Surrogate-model predictions for materials that may not exist

crystal, symmetry, system, method, defect formation energy [eV]
S6Co7Al16, Fm-3m, "neutral Co vacancy, Co-rich", ML-DFT (r2SCAN), 0.83
CsBi2CuS4, P-43n, "neutral Cs vacancy, Cs-rich", ML-r²SCAN+rVV10, 3.08
Ta3CuN, Pm-3m, "neutral N vacancy, N-rich", ML-DFT (r2SCAN), 2.92
Nb2RhB2, P4/mnc, "neutral B vacancy, B-rich", ML-DFT (r2SCAN), 1.89
rhombohedral ZnTiN2, R-3m, "neutral missing N atom, μ_N at the N-rich limit", ML-DFT (r2SCAN), 1.46
monoclinic RuAsS, P21, "neutral missing As atom, μ_As at the As-rich limit", ML-r²SCAN+rVV10, 3.44
tetragonal AgMg2GaTe4, I-42m, "neutral missing Te atom, μ_Te at the Te-rich limit", ML-hybrid DFT (HSE06), 2.91
orthorhombic Y3AlS6, Pnnm, "neutral missing S atom, μ_S at the S-rich limit", ML-DFT (r2SCAN), 3.06
monoclinic Ba4TaCu7Te7S3, P21/c, "neutral missing S atom, μ_S at the S-rich limit", ML-r²SCAN+rVV10, 3.76
orthorhombic YGePa4, Cmc21, "neutral missing Pa atom, μ_Pa at the Pa-rich limit", ML-r²SCAN+rVV10, 1.86
GaZr8Mn4, I4/m, "neutral Mn vacancy, Mn-rich", ML-DFT (r2SCAN), 1.50
hexagonal Mo5C6, P63/mcm, "neutral missing C atom, μ_C at the C-rich limit", ML-DFT (r2SCAN), 0.22
B2O3, R-3c, "neutral B vacancy, B-rich", ML-DFT (r2SCAN), 9.93
orthorhombic BaMgSe2, Pnma, "neutral missing Mg atom, μ_Mg at the Mg-rich limit", ML-DFT (r2SCAN), 4.18
tetragonal LaBe2C2, P4/mbm, "neutral missing C atom, μ_C at the C-rich limit", ML-DFT (r2SCAN), 1.23
TiNiZn, Cmcm, "neutral Zn vacancy, Zn-rich", ML-DFT (r2SCAN), 1.64